{"compound": "Ba5NbN5", "space_group": "No. 57", "system": "neutral Ba monovacancy (V_Ba), Ba-rich", "method": "ML-r2SCAN", "change in total magnetic moment [Bohr magnetons]": 1.37}